Surrogate-model predictions for materials that may not exist (not first-principles results).

Calculations on Cu3Sn2PtF18 [P1] with ML-hybrid DFT (HSE06) yield a high-frequency dielectric constant of 2.44.
Calculations on non-crystalline B0.57Zr0.18Mg0.16Ta0.09Ox with ML-r2SCAN with HSE06's shift (remark: a learned potential made the glass; this method failed a lab check) yield an estimated optical gap E_opt from Tauc extrapolation of 5.43 eV.
Calculations on bilayer TaNi2Te2 with ML-r2SCAN+rVV10 (remark: this method failed a lab check) yield a work of adhesion (W_ad) of 0.371 J/m2.
With an ML model of a learned potential, we obtain for non-crystalline Ge–As–Se (18 at.% Ge, 71 at.% As and 11 at.% Se) a density of 4.60 g/cm3.
Calculations on the interface of AgNbO3 with LaAlO3 on NdGaO3(001) with an ML model of a dielectric-dependent hybrid + SOC (remark: this method failed a lab check) yield a valence-band offset (AgNbO3 minus LaAlO3) of 0.98 eV.
With ML-RPBE, we obtain for the (101) surface of SnB3O5 [C2] a ΔE_S (RPBE) of 0.02 eV.
With ML-DFT (r2SCAN), we obtain for GaRe9Si2Pt6 [P-3m1] a modulus of elasticity in shear of 115 GPa.
Calculations on the a-HfO1.71P0.19/InGaAs2 heterojunction with ML-r2SCAN with hybrid band edges (remark: a learned potential made the glass; this method failed a lab check) yield a ΔE_c (barrier for electrons) of 2.85 eV.
With ML-DFT (r2SCAN), we obtain for NbSn deposited on a-HfO2 (remark: a learned potential made the glass; this method failed a lab check) an effective work function (EWF) of 4.32 eV.
Calculations on the Ag(100)–1L-Bi2Se3 interface with ML-r2SCAN+rVV10 yield an unrelaxed work of separation W_sep of 0.83 J/m2.
Calculations on the (100) surface plane of Ba5O2(AsO4)2 [P42_12] with ML-DFT (r2SCAN) yield an E_vac − E_VBM of 3.63 eV.
Calculations on a neutral missing phosphorus atom (V_P) in ordered Ba1.5Sr1.5BiP [Pbca] (μ_P at the P-rich limit) with ML-r2SCAN+rVV10 yield a formation enthalpy of 3.53 eV.
Calculations on the Mg(10-10)–1L-SnS interface with ML-r2SCAN+rVV10 with HSE06 band edges (remark: this method failed a lab check) yield a Schottky barrier to the conduction band of 0.55 eV.
Calculations on TiGe2Cu6 [Fmmm] with ML-DFT (r2SCAN) yield a ħω_p of 3.99 eV.
With ML-DFT (r2SCAN), we obtain for AlRu deposited on a-SiO2 (remark: a learned potential made the glass; this method failed a lab check) an effective work function (EWF) of 4.03 eV.
Calculations on Fr3Mn2Br7 [I4/mmm] with ML-r2SCAN+U yield a CBM effective mass of 0.37 m_e.
With ML-r2SCAN+rVV10 with HSE06 band edges, we obtain for hexagonal ZnO(0001)A on top of trigonal GaPO4(0001), fit 2 a valence-band offset (ZnO minus GaPO4) of 1.67 eV.
Calculations on non-crystalline Ge–Te–Se (55 at.% Ge, 37 at.% Te and 8 at.% Se) with ML-r2SCAN+D3 (remark: a learned potential made the glass) yield a form. energy of 0.04 eV per atom.
Calculations on the (001) surface plane of SrYScTe4 [P2/m] with ML-DFT (r2SCAN) yield a ΔE_S* (r2SCAN) of -0.24 eV.
With ML-hybrid DFT (HSE06), we obtain for Nd2Zn3TeO9 [P2_1] a ΔE_f of -2.06 eV per atom.
Calculations on non-crystalline As–Te–Se (26 at.% As, 23 at.% Te and 51 at.% Se) with an ML model of a learned potential yield a density of 4.66 g/cm3.
With ML-r2SCAN with HSE06 band edges, we obtain for nitrogen incorporated on the oxygen sublattice (N_O) in BaNbSbO6 [P-31c] (remark: further charges may be stable) a (0/-) CTL above the VBM of 2.09 eV.
With ML-DFT (r2SCAN), we obtain for the (11-20) surface plane of Sc8Al3Ag21 [P3m1] a surface energy of 1.27 J/m2.
Calculations on a film of AuCu on Ga2AsSb(110) with ML-DFT (r2SCAN) yield an interfacial energy of 0.55 J/m2.